Approximate values from a learned model for real and hypothetical materials (not calculations).

the Zn0.75Cd0.25Te/In0.875Al0.125As0.6875P0.3125 heterojunction, strained to GaP (001) was studied in ML-HSE06 + spin-orbit coupling (remark: this method failed a lab check), where its valence-band edge of the first layer above that of the second layer equals 0.39 eV.
amorphous Sn0.47In0.21Si0.2Ga0.12O1.835 was studied in ML-r²SCAN with HSE06's shift (remark: a learned potential made the glass; this method failed a lab check), where its estimated band gap energy by the Tauc method equals 2.78 eV.
Within ML-HSE06 hybrid DFT, Sc4CS3 (space group Cmmm) is found to have an estimated VBM–CBM gap of 0.00 eV.
Within ML-r²SCAN+rVV10 with HSE06 band edges, I4/mmm NbPd3(112) on F-43m LiAlGe(110) (remark: this method failed a lab check) is found to have a Schottky barrier to the conduction band of 0.19 eV.
The (10-2) surface plane of triclinic ordered Ca2GeTe2.5Se1.5 (space group P1) was studied in ML-r²SCAN+rVV10, where its surface energy γ equals 0.44 J m⁻².
Mo (111)/phosphorene monolayer was studied in ML-r²SCAN+rVV10, where its Wad (unrelaxed) equals 5.60 J m⁻².
R-3m MgAl2Se4(0001) on Pnnm OsP2(010) was studied in ML-r²SCAN+rVV10 (remark: this method failed a lab check), where its work of separation (WoS) equals 0.26 J m⁻².
monoclinic Ta7V7WPoO40 (space group Cm) was studied in ML-r2SCAN meta-GGA, where its estimated VBM–CBM gap equals 2.49 eV.
Within ML-r²SCAN+rVV10 with HSE06 band edges, a bixbyite Dy2O3 (110)/tetragonal CuGaSe2 (110) heterostructure (remark: 4f levels left out) is found to have a valence-band edge of the film above that of the substrate of -2.73 eV.
a cubic HfPdSn (100)/orthorhombic Na3AgO2 (110) heterostructure was studied in ML-r²SCAN+rVV10 with HSE06 band edges, where its valence-band edge of the film above that of the substrate equals 1.31 eV.
Within ML-GW (G0W0@r²SCAN), orthorhombic LiGe3P3 (space group Pbam) is found to have an estimated VBM–CBM gap of 1.73 eV.
The (150) surface plane of orthorhombic ScW2CoB3 (space group Cmcm) was studied in ML-r2SCAN meta-GGA, where its work function Φ equals 4.28 eV.